Machine-learning estimates for materials that may not exist.

| Formula | Space group | Theory | Result |
|---|---|---|---|
| orthorhombic Ac2(SO4)3 | Pbcn | ML-HSE06 | optical dielectric constant 2.36 |
| K2Si4O9 | P63/m | ML-DD-r2SCANH with spin-orbit coupling | estimated energy band gap 9.17 eV |